{"formula": "Al3Sc(111) coating on SrMoO4(001)", "xc": "ML-r2SCAN+rVV10", "remark": "this method failed a lab check", "work of separation [J/m²]": 0.92}
{"formula": "Na(110) on MoN-ended MoN(11−20) (δ-MoN structure)", "xc": "ML-r2SCAN+rVV10", "remark": "this method failed a lab check", "work of separation [J/m²]": 1.38}
{"formula": "Sb(0001) coating on K-ended KMgF3(001)", "xc": "ML-r2SCAN+rVV10", "remark": "this method failed a lab check", "work of separation [J/m²]": 0.19}
{"formula": "RuAl(110) coating on SrVO3(110)", "xc": "ML-r2SCAN+rVV10", "remark": "this method failed a lab check", "work of separation [J/m²]": 1.59}
{"formula": "Ta(110) coating on C-ended Ti3AlC(111)", "xc": "ML-r2SCAN+rVV10", "remark": "this method failed a lab check", "work of separation [J/m²]": 5.43}
{"formula": "Sb(0001) coating on BaWO4(001)", "xc": "ML-r2SCAN+rVV10", "remark": "this method failed a lab check", "work of separation [J/m²]": 0.27}
{"formula": "Cu(111) coating on BaO-ended BaTiO3(001)", "xc": "ML-r2SCAN+rVV10", "remark": "this method failed a lab check", "work of separation [J/m²]": 0.61}
{"formula": "La(001) coating on Hf-ended SrHfO3(101)", "xc": "ML-r2SCAN+rVV10", "remark": "this method failed a lab check", "work of separation [J/m²]": 1.69}
{"formula": "Sb(0001) coating on Nb-ended NbB2(0001)", "xc": "ML-r2SCAN+rVV10", "remark": "this method failed a lab check", "work of separation [J/m²]": 2.13}
{"formula": "Ni(111) coating on IrO2(100)", "xc": "ML-r2SCAN+rVV10", "remark": "this method failed a lab check", "work of separation [J/m²]": 3.14}
{"formula": "W(110) coating on BaO-ended BaZrO3(001)", "xc": "ML-r2SCAN+rVV10", "remark": "this method failed a lab check", "work of separation [J/m²]": 1.01}
{"formula": "Ni(001) coating on WB(110)", "xc": "ML-r2SCAN+rVV10", "remark": "this method failed a lab check", "work of separation [J/m²]": 4.48}
{"formula": "Ti(0001) coating on SrMoO3(110)", "xc": "ML-r2SCAN+rVV10", "remark": "this method failed a lab check", "work of separation [J/m²]": 3.87}
{"formula": "Nb(110) coating on LaInO3(001)", "xc": "ML-r2SCAN+rVV10", "remark": "this method failed a lab check", "work of separation [J/m²]": 3.12}
{"formula": "Tl(0001) coating on Sb2O3(100)", "xc": "ML-r2SCAN+rVV10", "remark": "this method failed a lab check", "work of separation [J/m²]": 0.22}
{"formula": "TiAl(101) coating on CaCO3(10−14)", "xc": "ML-r2SCAN+rVV10", "remark": "this method failed a lab check", "work of separation [J/m²]": 0.80}
{"formula": "Pb(001) on Ta-ended Ta2N(0001) (ε-Fe2N structure)", "xc": "ML-r2SCAN+rVV10", "remark": "this method failed a lab check", "work of separation [J/m²]": 2.61}
{"formula": "Ca(111) coating on B-ended YB2(0001)", "xc": "ML-r2SCAN+rVV10", "remark": "this method failed a lab check", "work of separation [J/m²]": 3.86}
{"formula": "Ir(111) on VB(111) (CrB structure)", "xc": "ML-r2SCAN+rVV10", "remark": "this method failed a lab check", "work of separation [J/m²]": 5.33}
{"formula": "Tl(0001) coating on NaCl(001)", "xc": "ML-r2SCAN+rVV10", "remark": "this method failed a lab check", "work of separation [J/m²]": 0.26}
{"formula": "Re(0001) on WO3(−101) (monoclinic tungsten trioxide structure)", "xc": "ML-r2SCAN+rVV10", "remark": "this method failed a lab check", "work of separation [J/m²]": 1.07}
{"formula": "Sn(100) on B-ended AlB2(10−14) (aluminium diboride structure)", "xc": "ML-r2SCAN+rVV10", "remark": "this method failed a lab check", "work of separation [J/m²]": 1.35}
{"formula": "Ag(001) on HfC(001) (rock salt structure)", "xc": "ML-r2SCAN+rVV10", "remark": "this method failed a lab check", "work of separation [J/m²]": 1.69}
{"formula": "Pd(111) coating on corundum-type Al2O3(11−20)", "xc": "ML-r2SCAN+rVV10", "remark": "this method failed a lab check", "work of separation [J/m²]": 1.30}
{"formula": "Pd(111) coating on Mo2N(100)", "xc": "ML-r2SCAN+rVV10", "remark": "this method failed a lab check", "work of separation [J/m²]": 3.75}
{"formula": "Au(111) on OsB2(210) (ruthenium diboride structure)", "xc": "ML-r2SCAN+rVV10", "remark": "this method failed a lab check", "work of separation [J/m²]": 2.42}
{"formula": "K(110) on CaF2(111) (fluorite structure)", "xc": "ML-r2SCAN+rVV10", "remark": "this method failed a lab check", "work of separation [J/m²]": 0.19}
{"formula": "In(101) coating on LaInO3(001)", "xc": "ML-r2SCAN+rVV10", "remark": "this method failed a lab check", "work of separation [J/m²]": 0.97}
{"formula": "Cu(001) coating on Li2O(111)", "xc": "ML-r2SCAN+rVV10", "remark": "this method failed a lab check", "work of separation [J/m²]": 0.67}
{"formula": "Fe(110) coating on WB(110)", "xc": "ML-r2SCAN+rVV10", "remark": "this method failed a lab check", "work of separation [J/m²]": 4.39}
{"formula": "Ba(110) on MgO(110) (rock salt structure)", "xc": "ML-r2SCAN+rVV10", "remark": "this method failed a lab check", "work of separation [J/m²]": 1.46}
{"formula": "Cu(001) coating on Li3PO4(010)", "xc": "ML-r2SCAN+rVV10", "remark": "this method failed a lab check", "work of separation [J/m²]": 0.60}